Surrogate-model predictions

compound; functional; remark; work of separation [J/m²]
hexagonal Ti (10-10)/tetragonal BaZrN₂ (001); estimated r²SCAN+rVV10; this method failed a lab check: work of separation; 1.9